Estimates, from a fitted model

Columns: ML-estimated high-frequency permittivity; ML-estimated low-frequency dielectric constant; ML-estimated band gap [electron-volts]; ML-estimated linear coefficient of thermal expansion [10⁻⁶/K]
V2MnSeO7 = 4.24 11 1.99 9.6
Cu2ZnSnS2.3Se1.7 = 8.0 12 1.29 9.7
MnI = 5.6 9 3.10 25.5
BeGeP2 = 9.3 11 1.83 5.1
Br17DyGa2Se2 = 4.02 5.7 2.61 29.9
Pb3CoNb2O9 = 6.0 62 2.26 9.7
Mg0.96Fe0.04O = 3.01 11 5.01 11.5
Bi0.51Y0.49VO4 = 4.90 24 2.60 6.7
Ti0.207Hf0.8S2 = 8.4 48 1.30 13.0
W2Na4SeO11 = 2.97 9 4.02 24.6
Au1.9Sc0.1O3 = 7.7 11 1.76 6.3
Ce0.4Dy0.6S1.85 = 8.4 20 1.50 13.0
monoclinic PbAl2S4 (C2/m, monoclinic) = 6.1 24 2.74 13.5
KSrNa6P3 = 6.0 14 1.59 28.7
Ru2Tm2O7 = 6.7 17 0.70 7.2
GeB4S7 = 6.3 11 2.98 9.8